* a-Si$_{2}$Ta$_{2}$O$_{9}$ on top of InP: ML-r²SCAN with hybrid band edges (remark: a learned potential made the glass; this method failed a lab check) electron barrier height 2.35 eV